# Properties predicted by machine learning for materials that may not exist (not calculations)

With ML-RPBE, we obtain for the (010) surface of Fe2Co in Cmcm a ΔE_N (RPBE) of -0.6 eV.

Calculations on the (110) surface of La4V3PdN5 in I4/mmm with an ML model of the study of adsorption in HSE06 (starting from r²SCAN+rVV10's structures) yield an O adsorption energy (HSE06) of -2.5 eV.